Surrogate-model predictions

{"compound": "cubic MgAu(111)/InSe(0001) [P6_3/mmc]", "method": "surrogate r2SCAN+rVV10", "remark": "this method failed a lab check: work of separation", "work of separation [J/m²]": 0.54}